Output of a DFT surrogate (not first-principles results):

[ML-r2SCAN] C13H16N4O5 (Cc) (remark: without LO-TO splitting): highest zone-center phonon frequency = 3316 cm-1
[ML-r²SCANh] Sr7C3N6F8 (P-1) (remark: without LO-TO splitting): highest zone-center phonon frequency = 2183 cm-1
[ML-HSE06] SnTi10ThBa2O26 (P4/mmm) (remark: without LO-TO splitting): highest zone-center phonon frequency = 874 cm-1
[ML-r2SCAN] SnTmSc3Se2 (R-3m) (remark: without LO-TO splitting): highest zone-center phonon frequency = 262 cm-1
[ML-r2SCAN] PbCaK2F6 (P2_1/c) (remark: without LO-TO splitting): highest zone-center phonon frequency = 424 cm-1
[ML-r2SCAN] Zn2SeO3F2 (Pnma) (remark: without LO-TO splitting): highest zone-center phonon frequency = 818 cm-1
[ML-r²SCAN+U] Ti3Ca3As9O19 (P2_1/m) (remark: without LO-TO splitting): highest zone-center phonon frequency = 869 cm-1
[ML-HSEsol] SrMgSi2Sb2P2 (Amm2) (remark: without LO-TO splitting): highest zone-center phonon frequency = 502 cm-1
[ML-r²SCAN+U] NiSiGaF6 (C2/c) (remark: without LO-TO splitting): highest zone-center phonon frequency = 732 cm-1
[ML-r²SCAN+U] Sr3Ni2O5 (Immm) (remark: without LO-TO splitting): highest zone-center phonon frequency = 595 cm-1
[ML-r2SCAN] W4Ru3Nb6Mn5La2 (P4/mmm) (remark: without LO-TO splitting): highest zone-center phonon frequency = 290 cm-1
[ML-r²SCAN+U] Cr3In2AgF11 (P1) (remark: without LO-TO splitting): highest zone-center phonon frequency = 529 cm-1
[ML-r2SCAN] LaSbO4 (P2_1/c) (remark: without LO-TO splitting): highest zone-center phonon frequency = 750 cm-1
[ML-r²SCAN+U] Li2MnF6 (P21/m) (remark: without LO-TO splitting): highest zone-center phonon frequency = 689 cm-1
[ML-r²SCAN+U] VRb3F8 (P2_1) (remark: without LO-TO splitting): highest zone-center phonon frequency = 654 cm-1
[ML-PBEsol+U] Am3PoO8 (Pmm2) (remark: without LO-TO splitting): highest zone-center phonon frequency = 592 cm-1
[ML-r2SCAN] Sc3CdAlS7 (P63) (remark: without LO-TO splitting): highest zone-center phonon frequency = 472 cm-1
[ML-HSE06] MgY2GeO6 (P2_1/c) (remark: without LO-TO splitting): highest zone-center phonon frequency = 697 cm-1
[ML-r2SCAN] ScMg3N3 (R-3m) (remark: without LO-TO splitting): highest zone-center phonon frequency = 651 cm-1
[ML-r²SCAN+U] NiHfSm2O6 (Cm) (remark: without LO-TO splitting): highest zone-center phonon frequency = 699 cm-1
[ML-PBEsol+U] Ho5Mo2N12 (C2/m) (remark: without LO-TO splitting): highest zone-center phonon frequency = 1155 cm-1
[ML-r2SCAN] La3Sc2Co10Si20 (C2) (remark: without LO-TO splitting): highest zone-center phonon frequency = 473 cm-1
[ML-r2SCAN] VRuCaO6 (P-31c) (remark: without LO-TO splitting): highest zone-center phonon frequency = 736 cm-1
[ML-r²SCAN+U] MnGeO4 (Cmmm) (remark: without LO-TO splitting): highest zone-center phonon frequency = 820 cm-1